Estimates for ideal, clean interfaces

At the surrogate r2SCAN+rVV10 level, Ca2SnO4 (101)/YPtSb (110) shows a work of separation (WoS) of 1.5 J/m2.
According to surrogate r2SCAN+rVV10, NbP (001)/Ti2Se (010) has a work of separation (WoS) of 3.8 J/m2.
According to surrogate r2SCAN+rVV10, Ta5B6 (010)/SnO2 (110) (remark: this method failed a lab check: work of separation) has a work of separation (WoS) of 2.7 J/m2.
According to surrogate r2SCAN+rVV10, CaZn2P2 (0001)/PbI2 (0001) has a work of separation (WoS) of 0.2 J/m2.
According to surrogate r2SCAN+rVV10, In2O3 (110)/YAlO3 (001) has a work of separation (WoS) of 2.2 J/m2.
According to surrogate r2SCAN+rVV10, I4/mcm Zr2Ni(110) on P-6m2 ZrTe(10-10) has a work of separation (WoS) of 2.1 J/m2.
According to surrogate r2SCAN+rVV10, Fd-3m Bi2Ir2O7(111) on R-3m Cs2O(0001) (remark: this method failed a lab check: work of separation) has a work of separation (WoS) of 0.8 J/m2.
At the surrogate r2SCAN+rVV10 level, rhombohedral CuAlO2 (01-12)/SnF4 (001) shows a work of separation (WoS) of 0.6 J/m2.
According to surrogate r2SCAN+rVV10, Im-3m W(100) on Fm-3m LaMg3(111) has a work of separation (WoS) of 3.3 J/m2.
At the surrogate r2SCAN+rVV10 level, SrBi2Ta2O9 (100)/LiF (100) shows a work of separation (WoS) of 0.6 J/m2.
At the surrogate r2SCAN+rVV10 level, PaAs2 (001)/LuRh2 (100) shows a work of separation (WoS) of 2.8 J/m2.
At the surrogate r2SCAN+rVV10 level, AlGaN2 (010) [wurtzite (10-10)]/LiCoO2 (10-14) shows a work of separation (WoS) of 1.3 J/m2.
According to surrogate r2SCAN+rVV10, P6/mmm HfB2(11-20) on P63/mmc AlTi4N3(0001) has a work of separation (WoS) of 4.8 J/m2.
At the surrogate r2SCAN+rVV10 level, SrS2 (001)/AlSb (110) shows a work of separation (WoS) of 1.7 J/m2.
At the surrogate r2SCAN+rVV10 level, GaSb (110)/InN (11-20) shows a work of separation (WoS) of 1.4 J/m2.
At the surrogate r2SCAN+rVV10 level, TaIr3 (111)/CuAu3 (100) shows a work of separation (WoS) of 3.8 J/m2.
At the surrogate r2SCAN+rVV10 level, SrIn2P2 (0001)/SiGe (110) shows a work of separation (WoS) of 2 J/m2.
At the surrogate r2SCAN+rVV10 level, Pm-3m LaCd(111) on P4/mbm Hf3Ge2(110) shows a work of separation (WoS) of 2.8 J/m2.
At the surrogate r2SCAN+rVV10 level, Pb (001) bonded to rock salt-type TaN (001) (remark: this method has passed no lab check, and failed one on pairs that react) shows an interfacial cleavage energy of 1 J/m2.
According to surrogate r2SCAN+rVV10, Im-3m Cr(110) on Fd-3m YNi2(110) has a work of separation (WoS) of 3.8 J/m2.
According to surrogate r2SCAN+rVV10, LaPt2 (111)/SrSb2O6 (11-20) (remark: this method failed a lab check: work of separation) has a work of separation (WoS) of 3.5 J/m2.
At the surrogate r2SCAN+rVV10 level, Hf (10-10)/NiSb (10-10) shows a work of separation (WoS) of 3.4 J/m2.
At the surrogate r2SCAN+rVV10 level, TaO2 (100)/PdGa (100) shows a work of separation (WoS) of 1.1 J/m2.
At the surrogate r2SCAN+rVV10 level, LiC (101)/CuGaS2 (101) shows a work of separation (WoS) of 0.5 J/m2.
According to surrogate r2SCAN+rVV10, CoSi2 (111)/Cu2SnS3 (010) (remark: this method failed a lab check: work of separation) has a work of separation (WoS) of 1.4 J/m2.
According to surrogate r2SCAN+rVV10, VTc (111)/LuNbO4 (010) (remark: this method failed a lab check: work of separation) has a work of separation (WoS) of 1.6 J/m2.
At the surrogate r2SCAN+rVV10 level, Pa (101)/ZrSiO4 (110) (remark: this method failed a lab check: work of separation) shows a work of separation (WoS) of 1.9 J/m2.
According to surrogate r2SCAN+rVV10, LaPd3 (100)/Ba3TiS5 (001) (remark: this method failed a lab check: work of separation) has a work of separation (WoS) of 1.3 J/m2.
According to surrogate r2SCAN+rVV10, BaMoO3 (111)/TaO2 (100) has a work of separation (WoS) of 2.3 J/m2.
According to surrogate r2SCAN+rVV10, I41/amd Sn(101) on P63/mmc Ru(0001) has a work of separation (WoS) of 3.1 J/m2.
At the surrogate r2SCAN+rVV10 level, P-3m1 ZrSe2(0001) on C2/c LaNbO4(110) shows a work of separation (WoS) of 0.5 J/m2.
According to surrogate r2SCAN+rVV10, Al(111) on CoSi(001) (FeSi structure) (remark: this method has passed no lab check, and failed one on pairs that react) has an interfacial cleavage energy of 2.7 J/m2.